Predictions of a model fitted to DFT for known or invented materials:

Task: estimate the ML-r²SCAN with HSE06 band edges result for CuAl2 on AlGaAs2(110) (remark: this method failed a lab check).
Answer: Schottky barrier to the conduction band 0.89 eV

Q: What does ML-r²SCAN give for a largely disordered Mg3Be gate electrode on a-ZrO2, interfacial oxygen 7 nm⁻² (remark: a learned potential made the glass; this method failed a lab check)?
A: The effective metal work function is 3.42 eV.

Q: What does ML-r²SCAN give for Ca4Ti9Ir2N14 [I-42m]?
A: The incompressibility is 203 GPa.

Q: What does ML-r²SCAN+U give for CaEuGaNbTe6 [Pmmm]?
A: The formation enthalpy is -0.97 eV per atom.

Task: estimate the ML-HSE06 on a learned potential's paths result for vacancy-mediated Tl self-diffusion in orthorhombic Cs6TlGaSb4 [I222] (ion charge: 2, path: the easiest).
Answer: migration barrier 0.96 eV

Q: What does an ML model of a dielectric-dependent hybrid+SOC give for the junction between β-Al1.25In0.25Ga0.5O3 and β-Al0.75In0.5Ga0.75O3, pseudomorphic on β-Al0.75In0.5Ga0.75O3(001) (remark: this method failed a lab check)?
A: The valence-band offset (β-Al1.25In0.25Ga0.5O3 minus β-Al0.75In0.5Ga0.75O3) is -0.24 eV.

Task: estimate the ML-r²SCAN+rVV10 result for Re (0001) on Si2N2O (010) (remark: this method failed a lab check).
Answer: work of separation (WoS) 2.50 J/m²

Q: What does ML-HSE06 give for rhombohedral CsLuMg6Se8 [R-3m]?
A: The formation enthalpy is -1.54 eV per atom.